Machine-learning estimates, not calculations

- monoclinic HfO2 (P21/c), Nb on Hf's site next to Si on O's site: estimated HSE06 hybrid DFT binding energy (positive if they attract) (Nb_Hf(+1) + Si_O(+6) → Nb_Hf–Si_O(+7)) -1.04 eV